| Formula | Space group | Theory | Remark | Result |
|---|---|---|---|---|
| (H3O)2RbAlF6 | P21/c, no. 14 | ML-r2SCAN | - | valence-band hole effective mass 27 mₑ |
| largely disordered Ni3Cr/amorphous Al2O3, with 7 interfacial O atoms per nm² | - | ML-r2SCAN | a learned potential made the glass | work of adhesion W_ad for rigid separation 2.0 J m⁻² |